Calculated results with some random noise added

[approximate DFT (r2SCAN)] monoclinic hafnium(IV) oxide [#14], vacancy-mediated S diffusion on the O sublattice, neutral charge state: migration barrier (within the (1 0 0) plane) = 3.07 eV